# Approximate values from a learned model for real and hypothetical materials

non-crystalline Ge0.4Sb0.34S0.26 / ML-r²SCAN with HSE06's shift (remark: a learned potential made the glass; this method failed a lab check) / predicted Tauc gap 0.31 eV
orthorhombic AuGa2Bi2 in Cmcm / ML-r²SCAN+rVV10 / plasma frequency 5.79 eV
CuTe (2L) / ML-r²SCAN+rVV10 (remark: this method failed a lab check) / work of separation 0.344 J/m²
orthorhombic P5Ag9 in Pmma, (012) surface / ML-r²SCAN / surface energy 0.59 J/m²
film of Zr2Cu on Ge (111) / ML-r²SCAN / interface energy -1.15 J/m²
monoclinic B24H26Ge4O6S2 in C2 / ML-HSE / predicted band gap 4.25 eV
PtF4 (010)/Y3Al5O12 (100) stack / ML-r²SCAN+rVV10 with HSE06 band edges / valence offset (film less substrate) -0.52 eV
β-AlGa0.75In0.25O3/β-Al0.25In0.25Ga1.5O3 interface, (010) orientation, at the in-plane lattice constant of β-Al0.75In0.5Ga0.75O3 / an ML model of a dielectric-dependent hybrid with spin–orbit coupling (remark: this method failed a lab check) / hole barrier from the first layer into the second -0.10 eV